Formula, Symmetry, System, Functional, Heat of solution from its element [eV]
Ge, I41/amd, dilute Fe solute, ML-r2SCAN, 1.11